Calculated results with some random noise added

Compound & Space group & System & Method & Remark & Result \\
\hline
zinc-blende AlAs & - & Be-on-Al substitution and the Be_Al substitutional defect on neighbouring sites & approximate HSE06 & - & association energy for Be_Al(-1) + Be_Al(-1) + 2 h⁺ → Be_Al–Be_Al(0) -0.01 eV \\
wurtzite GaN & - & Ca_Ga-H_i pair & approximate HSE06 & - & binding energy for E_F pinned at mid-gap 1.65 eV \\
wurtzite ZnO & - & S on O's site next to a vacancy of O & approximate HSE06 & - & ε(+2/0) − E_V 1.54 eV \\
α-Al2O3 & - & Zr on the Al site beside a Ti atom occupying an Al site & approximate HSE06 & - & +1/0 level relative to the VBM 5.23 eV \\
wurtzite AlN & P63mc & Zn in place of one Al atom beside an O atom occupying a N site & approximate HSE06 & - & binding energy at E_F = mid-gap 0.79 eV \\
4H-SiC & - & Ge substituting for Si with the O interstitial as its nearest neighbour & approximate HSE06 & - & binding energy for E_F pinned at the conduction band's bottom -0.24 eV \\
HfO2 & Pca21 & single Sc atom replacing Hf next to La substituting for Hf & approximate HSE06 & the host may rearrange around La_Hf–Sc_Hf(+2); the host may rearrange around La_Hf(+1); the host may rearrange around Sc_Hf(+1) & binding energy of the +2 complex 1.21 eV \\
Si2N2O & Cmc21 & Ta migration by the interstitial mechanism, orthorhombic, charge +2, unpaired electrons: 3 & approximate r2SCAN & - & kinetic barrier to long-range diffusion (along [0 0 1]) 0.2 eV \\
rock-salt MgO & - & lithium atom occupying a magnesium site paired with a hydrogen interstitial & approximate HSE06 & - & binding energy (positive if they attract) (Li_Mg(-1) + H_i(-1) → Li_Mg–H_i(-2)) 0.07 eV \\
zinc-blende ZnS & - & first-neighbour pair formed by Na occupying one Zn site and an interstitial H atom & approximate HSE06 & - & binding energy in the neutral charge state 4.2 eV \\
HfZrO4 & Pc & complex of C replacing an O atom and Y at a Zr site, an ordered alloy & approximate HSE06 & - & neutral complex dissociation energy 2.23 eV \\
rutile TiO2 & P42/mnm & complex of a hydrogen atom at an interstitial site and a hydrogen interstitial & approximate HSE06 & sensitive to the host's soft mode & association energy for H_i(0) + H_i(0) → H_i–H_i(0) 0.15 eV \\